Neural-network predictions for possibly hypothetical materials (not first-principles results)

[ML-r2SCAN] AgPdH (P4/mmm): volume = 12 Å³ per atom